# Surrogate-model predictions for known or invented materials

Compound & Space group & System & Theory & Remark & Result \\
\hline
Ga$_{2}$Zn$_{3}$Se$_{6}$ & C2 & (20$\bar{1}$) slab & ML-r2SCAN meta-GGA & - & surface energy γ 0.45 J/m2 \\
Ca$_{2}$SiO$_{4}$ (dicalcium silicate) & P2$_{1}$/c & N$_{\mathrm{O}}$, under the most favorable growth conditions for the defect & ML-r2SCAN with HSE06 band edges & further charges may be stable & ΔH$_{f}$ (E$_{F}$ = E$_{VBM}$ + E$_{g}$/2) 1.37 eV \\
Bi$_{2}$OS$_{2}$(001) (P4/nmm)/CuAlS$_{2}$(110) (I$\bar{4}$2d) stack & - & - & ML-r2SCAN+rVV10 with HSE06 band edges & - & E$_{v}$(Bi$_{2}$OS$_{2}$) - E$_{v}$(CuAlS$_{2}$) -0.20 eV \\
Ba3Np3Ta2Se6S8 & C2/m & - & ML-r2SCAN+rVV10 & - & formation energy from the elements -1.75 eV/atom \\
AgMg2InSe4 & Cm & In vacancy, in the growth that favours it most & ML-r2SCAN+rVV10 with HSE06 band edges & further charges may be stable & ΔH$_{f}$ (E$_{F}$ = E$_{VBM}$ + E$_{g}$/2) 1.82 eV \\
ordered LiBeAs$_{0.5}$P$_{0.5}$ & P$\bar{1}$ & - & ML-r2SCAN meta-GGA & - & high-frequency relative permittivity 7.58 \\
PdPt3Bi4 & P-3m1 & (01-16) surface & ML-r2SCAN meta-GGA & - & work function 4.29 eV \\
Li4GeSiO6 & Pmn21 & interstitial O, in the growth that favours it most & ML-r2SCAN with HSE06 band edges & further charges may be stable & ΔH$_{f}$ (E$_{F}$ = E$_{VBM}$ + E$_{g}$/2) 3.07 eV \\
NiMn$_{8}$ & I4/mmm & (001) slab & ML-r2SCAN meta-GGA & - & surface energy γ 1.76 J/m2 \\
Ag$_{2}$TlCsF$_{6}$ & R3 & - & ML-r2SCAN meta-GGA & - & ε$_{elec}$ from r2SCAN 3.04 \\
LiAsP$_{2}$O$_{8}$ & Cmmm & (151) slab, from the bulk band edges & ML-r2SCAN meta-GGA & - & ionization potential 8.30 eV \\
amorphous Ti68Ge32 oxide & - & - & ML-r2SCAN with HSE06's shift & a learned potential made the glass; this method failed a lab check & predicted Tauc bandgap E$_{g}$ 4.23 eV \\
amorphous Si-Ti-O-N (cation ratio Si:Ti = 53:47, N/(N+O) = 0.27) & - & - & ML-r2SCAN meta-GGA & a learned potential made the glass & predicted band gap including tail states 2.02 eV \\
Ta3MgN & Pm-3m & (111) surface & ML-r2SCAN meta-GGA & - & work function 4.59 eV \\
amorphous Ge–Se (9 at.% Ge and 91 at.% Se) & - & - & ML-r2SCAN+D3 & a learned potential made the glass & per-atom formation energy 0.02 eV/atom \\
SnMgSe$_{3}$ & R$\bar{3}$ & P$_{\mathrm{Sn}}$, under the most favorable growth conditions for the defect & ML-r2SCAN with HSE06 band edges & further charges may be stable & ΔH$_{f}$ (E$_{F}$ = E$_{VBM}$ + E$_{g}$/2) 0.66 eV \\
OsO$_{2}$/6H-SiC(000$\bar{1}$) & - & - & ML-r2SCAN with HSE06 band edges & this method failed a lab check & φ$_{Bn}$ 1.48 eV \\
CuSiTeO$_{6}$ & Pnn2 & - & ML-r2SCAN+U & - & predicted energy band gap 2.04 eV \\
LaAl$_{0.25}$In$_{0.75}$O$_{3}$/La$_{0.5}$Y$_{0.5}$Al$_{0.25}$Lu$_{0.75}$O$_{3}$ heterojunction (substrate: CaHfO$_{3}$(001)) & - & - & an ML model of a dielectric-dependent hybrid + spin-orbit coupling & this method failed a lab check & E$_{c}$(La$_{0.5}$Y$_{0.5}$Al$_{0.25}$Lu$_{0.75}$O$_{3}$) - E$_{c}$(LaAl$_{0.25}$In$_{0.75}$O$_{3}$) 1.28 eV \\
β-Al0.5In0.25Ga1.25O3/β-Al1.25In0.5Ga0.25O3 on β-AlGaO3(001) & - & - & an ML model of a dielectric-dependent hybrid + spin-orbit coupling & this method failed a lab check & E$_{v}$(β-Al$_{0.5}$In$_{0.25}$Ga$_{1.25}$O$_{3}$) - E$_{v}$(β-Al$_{1.25}$In$_{0.5}$Ga$_{0.25}$O$_{3}$) 0.13 eV \\
VLiRb$_{2}$O$_{4}$ & Fddd & Vac$_{\mathrm{Rb}}$[0], in the rubidium-rich limit & ML-r2SCAN+rVV10 & - & defect formation enthalpy ΔH$_{f}$ 4.99 eV \\
InGaAs (In content 43.75%)/GaAsSb (Sb content 68.75%) heterojunction (substrate: InP(001)) & - & - & ML-HSE06 + spin-orbit coupling & this method failed a lab check & E$_{v}$(In$_{0.4375}$Ga$_{0.5625}$As) - E$_{v}$(GaAs$_{0.3125}$Sb$_{0.6875}$) -0.54 eV \\
Ba2In2Ga & C2/m & - & ML-r2SCAN meta-GGA & - & mean linear CTE at 300 K 17.9 10⁻⁶/K \\
Co$_{4}$MgY & P6$_{3}$mc & - & ML-r2SCAN meta-GGA & - & rigidity modulus 34.5 GPa \\